# Learned estimates of DFT results (not calculations)

We ran ML-r2SCAN+rVV10 on Hf–Te–S glass (17 at.% Hf, 38 at.% Te and 45 at.% S) (remark: a learned potential made the glass) and found that its ΔEf is -0.56 eV per atom. When I on Se's site in BaIn2Se4 [Fddd] is calculated with ML-hybrid DFT (HSE06) (remark: further charges may be stable), the charge-state transition level (0/1-) referenced to the VBM is 2.41 eV. When amorphous Ta39P38Fe13Nb10 oxide is calculated with ML-r2SCAN+rVV10 (remark: a learned potential made the glass), the mass density ρm is 4.97 g/cm³. We ran ML-DFT (r2SCAN) on Rb16CuHg7F32 (201) [No. 47] and found that its surface energy σ is 0.24 J/m². We ran ML-r2SCAN+rVV10 with HSE06 band edges on Cmc21 Bi2GeO5(100) on P4/nmm ThOTe(001) and found that its VBO (Bi2GeO5 relative to ThOTe) is -2.60 eV. We ran an ML model of a learned potential on MgTeAlOx glass (Mg:Te:Al = 46:27:27) and found that its ρ_mass is 3.74 g/cm³. We ran ML-DFT (r2SCAN) on Na2Gd(CO3)F3 [Fdd2] and found that its me* is 33 m0. We ran ML-r2SCAN+U+rVV10 on Li2CoGaF8 [No. 1] and found that its predicted energy gap is 2.49 eV. When Nb8ZnAl [No. 123] is calculated with ML-DFT (r2SCAN), the predicted energy gap is 0.00 eV. When the Ge(100)/WRh3 interface is calculated with ML-DFT (r2SCAN), the interface energy is 0.30 J/m². When Ba2HgFe6O12 (01-12) [No. 148] (from the bulk band edges) is calculated with ML-hybrid DFT (HSE06), the E_vac − E_VBM is 5.90 eV. When Rh(111)/LaB6(111) is calculated with ML-r2SCAN+rVV10 (remark: this method failed a lab check), the reversible work per unit area to separate the interface into two free surfaces is 3.30 J/m².